Calculated results with some random noise added

| Crystal | Space group | System | Theory | Remark | Result |
|---|---|---|---|---|---|
| anatase TiO2 | - | +1 state of interstitially diffusing Cu | approximate r2SCAN | - | migration energy (in all three dimensions) 0.65 eV |
| LaAlO3 | - | Si in interstitial configuration in charge state +4, rhombohedral | approximate r2SCAN | r2SCAN's barrier changed by +0.31 eV from the smaller supercell to the larger, so it may not be converged in the cell's size | migration barrier (in all three dimensions) 1.39 eV |
| GaP | F-43m | Cu atom at an interstitial site carrying total charge +1, zinc-blende | approximate r2SCAN | - | diffusion barrier (in all three dimensions) 0.59 eV |
| hcp Ru | - | Re_Ru + V_Ru complex | approximate r2SCAN | - | migration barrier (in all three dimensions) 2.58 eV |
| GaN | P63mc | interstitial W atom, q = +3, wurtzite, unpaired electrons: 1 | approximate r2SCAN | - | diffusion barrier (within the (0 0 1) plane) 1.2 eV |
| WSe2 | P63/mmc | interstitial Ru diffusion, bulk 2H, charge 0, unpaired electrons: 2 | approximate r2SCAN | - | energy barrier for diffusion (excluding formation) (within the (0 0 1) plane) 0.9 eV |
| TaC | Fm-3m | diffusing H interstitials, rock-salt | approximate r2SCAN | - | migration barrier (in all three dimensions) 0.46 eV |
| zinc-blende BAs | - | 0 state of O atom at an interstitial site | approximate r2SCAN | - | kinetic barrier to long-range diffusion (in all three dimensions) 2.21 eV |